A fitted model's guesses for possibly hypothetical materials (not first-principles results)

With ML-r2SCAN+rVV10, we obtain for a-Ti0.54Si0.27Y0.15B0.04O0.913N0.661 (remark: a learned potential made the glass) a density of 3.9 g/cm3.
Calculations on amorphous Se85Y15 oxide with ML-r2SCAN+rVV10 (remark: a learned potential made the glass) yield a density of 4.3 g/cm3.
With ML-r2SCAN+rVV10, we obtain for a-Ge21As7Se72 (remark: a learned potential made the glass) a density of 4.2 g/cm3.
With ML-r2SCAN+rVV10, we obtain for a-As30Te70 (remark: a learned potential made the glass) a density of 5.5 g/cm3.
Calculations on amorphous Zn43Si29Ga15W13 oxide with ML-r2SCAN+rVV10 (remark: a learned potential made the glass) yield a density of 4.6 g/cm3.
Calculations on amorphous Mg44Hf25Ti19Y12 oxide with ML-r2SCAN+rVV10 (remark: a learned potential made the glass) yield a density of 5.5 g/cm3.
Calculations on a-As36Se56S8 with ML-r2SCAN+rVV10 (remark: a learned potential made the glass) yield a density of 4.2 g/cm3.
With ML-r²SCAN, we obtain for amorphous Fe78B16P4Ta2 (remark: a learned potential made the glass) a density of 7.6 g/cm3.
Calculations on a-Ge19As12Se69 with ML-r2SCAN+rVV10 (remark: a learned potential made the glass) yield a density of 4.2 g/cm3.
Calculations on a-Sn21Te63S16 with ML-r2SCAN+rVV10 (remark: a learned potential made the glass) yield a density of 5.5 g/cm3.
Calculations on a-As5Te65S30 with ML-r2SCAN+rVV10 (remark: a learned potential made the glass) yield a density of 4.9 g/cm3.
With ML-r²SCAN, we obtain for a-Zr60B28Si12 (remark: a learned potential made the glass) a density of 5.9 g/cm3.
With ML-r²SCAN, we obtain for W42Cu37Ni21 amorphous alloy (remark: a learned potential made the glass) a density of 14.2 g/cm3.
With ML-r2SCAN+rVV10, we obtain for amorphous Ti59B41 oxide (remark: a learned potential made the glass) a density of 3.2 g/cm3.
Calculations on amorphous 73.2ZrO2-23.7ZnO-3.1Al2O3 (mol%) with ML-r2SCAN+rVV10 (remark: a learned potential made the glass) yield a density of 5.4 g/cm3.
With ML-r2SCAN+rVV10, we obtain for a-As15Sn16Ge9Te60 (remark: a learned potential made the glass) a density of 5.7 g/cm3.
Calculations on amorphous 37In2O3·35.6ZnO·27.4SnO2 with ML-r2SCAN+rVV10 (remark: a learned potential made the glass) yield a density of 6.6 g/cm3.
With ML-r2SCAN+rVV10, we obtain for amorphous As21La6S73 (remark: a learned potential made the glass) a density of 2.9 g/cm3.
With ML-r2SCAN+rVV10, we obtain for a-As36Sb24S40 (remark: a learned potential made the glass) a density of 4.2 g/cm3.
Calculations on Fe76B12Zr7Y5 amorphous alloy with ML-r²SCAN (remark: a learned potential made the glass) yield a density of 7.1 g/cm3.
With ML-r2SCAN+rVV10, we obtain for amorphous 29.6Bi2O3-51.9SiO2-18.5La2O3 (mol%) (remark: a learned potential made the glass) a density of 6.2 g/cm3.
Calculations on a-Ge20Sb5Se46Ga29 with ML-r2SCAN+rVV10 (remark: a learned potential made the glass) yield a density of 5.0 g/cm3.
Calculations on Co76Hf16Ta8 amorphous alloy with ML-r²SCAN (remark: a learned potential made the glass) yield a density of 11.3 g/cm3.
Calculations on amorphous 30.7Al2O3-58.8HfO2-10.5ZrO2 (mol%) with ML-r2SCAN+rVV10 (remark: a learned potential made the glass) yield a density of 6.7 g/cm3.